Neural-network predictions for real and hypothetical materials:

ML-r²SCAN run on Ga2 S2 Se1 (Imm2) (remark: without LO-TO splitting) finished: highest optical phonon frequency at Γ = 383 cm-1